Values estimated by a neural network for materials that may not exist (not simulated directly):

| Crystal | Space group | Theory | Result |
|---|---|---|---|
| Al18W2Mg3 | Fd-3m, cubic | ML-r2SCAN meta-GGA | direction-averaged coefficient of linear thermal expansion (CLTE) at 300 K 12.5 ×10⁻⁶ K⁻¹ |
| CuCa4P3 | P6_3/mmc, hexagonal | ML-r2SCAN meta-GGA | direction-averaged coefficient of linear thermal expansion (CLTE) at 300 K 14.0 ×10⁻⁶ K⁻¹ |
| Ga8Mn3Te12S3 | C2/c, monoclinic | ML-r2SCAN meta-GGA | direction-averaged coefficient of linear thermal expansion (CLTE) at 300 K 9.3 ×10⁻⁶ K⁻¹ |
| SnZnO2 | Pnnm, orthorhombic | ML-r2SCAN meta-GGA | direction-averaged coefficient of linear thermal expansion (CLTE) at 300 K 11.7 ×10⁻⁶ K⁻¹ |
| Ga2Zr3S2 | R-3m, rhombohedral | ML-r²SCAN, quasi-harmonic to first order | mean linear thermal expansion coefficient at 300 K from r2SCAN 11.2 ×10⁻⁶ K⁻¹ |
| ZnMg3Sr6Ge2O14 | P-1, triclinic | ML-r²SCAN, quasi-harmonic to first order | mean linear thermal expansion coefficient at 300 K from r2SCAN 12.1 ×10⁻⁶ K⁻¹ |
| H5O9KS2 | P2_1/c, monoclinic | ML-r2SCAN meta-GGA | direction-averaged coefficient of linear thermal expansion (CLTE) at 300 K 24.5 ×10⁻⁶ K⁻¹ |
| Zr2Th4La3N8 | P4/m, tetragonal | ML-r²SCAN, quasi-harmonic to first order | mean linear thermal expansion coefficient at 300 K from r2SCAN 7.2 ×10⁻⁶ K⁻¹ |